Within ML-HSE06 on a learned potential's paths, O migration by the vacancy mechanism in C9H6DyN3O7 (P-1) (charge: -2, path: the easiest) is found to have a migration energy of 1.06 eV. YNi<sub>8</sub>Ag<sub>4</sub>Pd (Pmmn) was studied in ML-r2SCAN, where its plasma frequency equals 3.59 eV. Al<sub>0.54</sub>Si<sub>0.16</sub>H<sub>0.3</sub> glass (mass density 2.037 g cm⁻³) was studied in ML-r2SCAN (remark: a learned potential made the glass), where its static dielectric constant ε<sub>0</sub> equals 13.5. Within ML-r2SCAN, Hf4Au3O (Pm-3m) is found to have a bulk modulus B of 171 GPa. Within ML-r2SCAN+rVV10, the (112) face of Ag2ZnGeS4 (I-4) (from the bulk band edges) is found to have an E<sub>vac</sub> − E<sub>VBM</sub> of 6.38 eV. Within ML-RPBE, the (0001) surface of LaYBC2 (R3m) is found to have a *OOH adsorption energy ΔE from RPBE of 1.42 eV. Within ML-r2SCAN+rVV10 with HSE06 band edges, ZnO(11-20) (P6<sub>3</sub>mc) covered by ZrIr<sub>3</sub>(110) (Pm-3m) (remark: this method failed a lab check) is found to have an n-SBH of 0.15 eV. ZnAl3ON3 (P1) was studied in ML-r2SCAN, where its electron effective mass equals 0.32 mₑ. HfPO<sub>x</sub>N<sub>y</sub> glass (Hf:P = 54:46, O:N = 83:17) was studied in ML-r2SCAN+rVV10 (remark: a learned potential made the glass), where its ΔE<sub>form</sub> equals -2.83 eV/atom. A (10-1)-oriented surface of Mn<sub>4</sub>V<sub>4</sub>TeO<sub>17</sub> (P-1) (from the bulk band edges) was studied in ML-HSE06, where its E<sub>vac</sub> − E<sub>VBM</sub> equals 7.06 eV. Sulfur-site fluorine in MgBe<sub>2</sub>S<sub>3</sub> (Cc) was studied in an ML model of the study of a defect (r2SCAN, against HSE06's band edges) (remark: further charges may be stable), where its E<sub>f</sub>(defect) at E<sub>F</sub> = (E<sub>V</sub> + E<sub>C</sub>)/2 for the most favorable chemical potentials equals 0.82 eV. Mg<sub>5</sub>Sb (Cmmm) was studied in ML-r2SCAN, where its plasma frequency equals 6.23 eV.